Estimates, from a fitted model

Table. ML-estimated band gap [electron-volts].
Cu1.95Li0.05SnS3: 1.08
AlNaS2: 4.34
F20Mn3Ni3Pb: 2.55
In0.8Ga0.2Se (Fm-3m): 1.22
Cs2Ni0.95Co0.05O2: 2.46
BaSm0.75Gd1.25Te4: 1.24
HgAl1.6Ga0.4S4: 3.13
KYb0.75In0.25O2: 3.90
Nd2O7Ru0.06Zr1.94: 3.47
Fe0.1Cu1.82N0.3O0.78: 1.65
Ca2O6PSc: 5.12
Cs1.98Rb0.02PdSe8: 1.48
La1.3Bi0.7S3 (C2/m): 1.34
B2I9Rb3: 3.07
BaTe0.8Se0.2: 3.09
Ba3Br3GdSb2: 1.26